Machine-learning estimates, not calculations

| Crystal | Functional | Ideal work of separation [J/m2] |
|---|---|---|
| film of TiIr3(111) [Pm-3m] on platinum(100) [Fm-3m] | ML-predicted r²SCAN+rVV10 | 4.93 |
| Pm-3m BaNbO3(100) on Pm-3m ZrRh3(111) | ML-predicted r²SCAN+rVV10 | 2.74 |